Estimated by a model fitted to DFT

surrogate r²SCAN+rVV10 run on P6/mmm SrPd5(0001) on Fm-3m LiF(100) (remark: this method failed a lab check: work of separation) finished: separation work = 0.49 J/m²
surrogate r²SCAN+rVV10 run on face-centered cubic Th(111) on SiC(110) [F-43m] (remark: this method failed a lab check: work of separation) finished: separation work = 3.32 J/m²
surrogate r²SCAN+rVV10 run on I-42d CuBSe2(101) on P42/ncm AuI(001) finished: separation work = 0.28 J/m²
surrogate r²SCAN+rVV10 run on rhombohedral perovskite LaCuO3(01-12) on hexagonal PdTe(10-10) finished: separation work = 1.55 J/m²
surrogate r²SCAN+rVV10 run on SiO2(001) [I-42d] on trigonal SrMg2N2(10-11) finished: separation work = 2.38 J/m²
surrogate r²SCAN+rVV10 run on rhombohedral RbTbS2(10-14) on cubic NaBr(110) finished: separation work = 0.43 J/m²
surrogate r²SCAN+rVV10 run on Fm-3m Rh(100) on P43212 Cu2S(101) (remark: this method failed a lab check: work of separation) finished: separation work = 2.75 J/m²
surrogate r²SCAN+rVV10 run on Pnma SrRuO3(100) on Pm-3m CuAu3(110) finished: separation work = 1.77 J/m²
surrogate r²SCAN+rVV10 run on film of Zn(0001) on Ta2C(0001) (anti-CdI2 type) (remark: this method has passed no lab check, and failed one on pairs that react) finished: ideal work of separation (W_sep) = 3.4 J/m²
surrogate r²SCAN+rVV10 run on tetragonal Hf3Te2(001) on orthorhombic CaCl2(010) (remark: this method failed a lab check: work of separation) finished: separation work = 0.16 J/m²
surrogate r²SCAN+rVV10 run on delafossite PtCoO2(01-12) on tetragonal TaMoN(001) finished: separation work = 1.95 J/m²
surrogate r²SCAN+rVV10 run on A15 Cr3Si(111) on cubic KCl(100) (remark: this method failed a lab check: work of separation) finished: separation work = 0.53 J/m²
surrogate r²SCAN+rVV10 run on P6/mmm YGa2(10-11) on Pmc21 InGaN2(010) [wurtzite (10-10)] (remark: this method failed a lab check: work of separation) finished: separation work = 2.04 J/m²
surrogate r²SCAN+rVV10 run on β-Ta2N(10-10) on face-centered cubic Pb(110) finished: separation work = 2.14 J/m²
surrogate r²SCAN+rVV10 run on cubic ZnFe2O4(100) on orthorhombic SiSe2(110) finished: separation work = 0.37 J/m²
surrogate r²SCAN+rVV10 run on tetragonal V3B2(100) on orthorhombic Nb2C(100) finished: separation work = 5.32 J/m²
surrogate r²SCAN+rVV10 run on C49 ZrSi2(021) on face-centered cubic Pt(100) finished: separation work = 4.89 J/m²
surrogate r²SCAN+rVV10 run on cubic NdSe(100) on tetragonal BaSe3(100) (remark: this method failed a lab check: work of separation) finished: separation work = 1.4 J/m²
surrogate r²SCAN+rVV10 run on trigonal BiPO4(10-10) on orthorhombic Na2PtO2(001) finished: separation work = 0.68 J/m²
surrogate r²SCAN+rVV10 run on film of Sb(0001) on OsO2(101) (rutile type) (remark: this method has passed no lab check, and failed one on pairs that react) finished: ideal work of separation (W_sep) = 0.88 J/m²
surrogate r²SCAN+rVV10 run on cubic CdSe(110) on orthorhombic OsAs2(010) finished: separation work = 0.65 J/m²
surrogate r²SCAN+rVV10 run on cubic LaPb3(110) on rhombohedral Sr2NI(0001) (remark: this method failed a lab check: work of separation) finished: separation work = 0.52 J/m²
surrogate r²SCAN+rVV10 run on inverse perovskite Ti3AlN(110) on cubic InP(100) (remark: this method failed a lab check: work of separation) finished: separation work = 3.65 J/m²
surrogate r²SCAN+rVV10 run on Fm-3m Rh(111) on P63/mmc TlInS2(0001) (remark: this method failed a lab check: work of separation) finished: separation work = 0.92 J/m²
surrogate r²SCAN+rVV10 run on Pt(111) on ThO2(111) (fluorite structure) (remark: this method failed a lab check: a work of adhesion's change between two substrates) finished: ideal work of separation (W_sep) = 1.26 J/m²
surrogate r²SCAN+rVV10 run on hexagonal FeSn(0001) on AlB2-type ThNi2(0001) finished: separation work = 3.78 J/m²
surrogate r²SCAN+rVV10 run on CrSi2-type NbGe2(10-11) on AlB2-type ThNi2(10-11) finished: separation work = 2.96 J/m²
surrogate r²SCAN+rVV10 run on Fe(110) on TiO2-ended BaTiO3(001) (cubic perovskite structure) (remark: this method failed a lab check: a work of adhesion's change between two substrates) finished: ideal work of separation (W_sep) = 2.1 J/m²
surrogate r²SCAN+rVV10 run on tetragonal Pt3Ge(112) on orthorhombic SrHfO3(001) (remark: this method failed a lab check: work of separation) finished: separation work = 1.5 J/m²
surrogate r²SCAN+rVV10 run on Fm-3m Co2FeAl(110) on Pnma LaLuO3(100) (remark: this method failed a lab check: work of separation) finished: separation work = 1.57 J/m²
surrogate r²SCAN+rVV10 run on MAX-phase Zr2InN(10-10) on cubic BeS(110) (remark: this method failed a lab check: work of separation) finished: separation work = 0.85 J/m²
surrogate r²SCAN+rVV10 run on Pb(001) on Mo2N(100) (anti-anatase structure) (remark: this method has passed no lab check, and failed one on pairs that react) finished: ideal work of separation (W_sep) = 1.65 J/m²